ML-r²SCAN predicts that La2Zn4BiP3 (P-4m2, #115) has an electronic density of states at the Fermi level N(EF) of 0.255 per eV per atom.

ML-r²SCAN gives CaIrZn3 (Cmcm, #63) an electronic density of states at the Fermi level N(EF) of 0.419 per eV per atom.

ML-r²SCAN gives KMg2Sc4Bi2P3 (Pm, #6) an electronic density of states at the Fermi level N(EF) of 0.242 per eV per atom.

ML-r²SCAN predicts that CrIn3Sn8S4 (P42/n) has an electronic density of states at the Fermi level N(EF) of 0.243 per eV per atom.